monoclinic TlSH (space group P2$_1$/m) | ML-HSE06 | electronic permittivity: 6.24
monoclinic Al$_2$Cd$_2$O$_5$ (space group Cc) | ML-HSE06 | electronic permittivity: 3.38
rhombohedral AgCTeO$_3$F$_3$ (space group R$\bar{3}$) | ML-r²SCAN and r²SCAN+rVV10 | electronic permittivity: 3.16
Ba(IO4)2 (space group Fddd) | ML-r2SCAN | electronic permittivity by r2SCAN: 3.01
triclinic ReNa$_3$O$_5$ (space group P$\bar{1}$) | ML-r²SCAN0 | electronic permittivity: 2.70
cubic Sr$_3$TeO$_6$ (strontium orthotellurate) (space group Pa$\bar{3}$) | ML-r2SCAN | electronic permittivity by r2SCAN: 3.29
monazite neodymium vanadate | ML-HSE06 | electronic permittivity: 3.95
LaYGa2O6 (space group Pmc21) | ML-r2SCAN | electronic permittivity: 4.36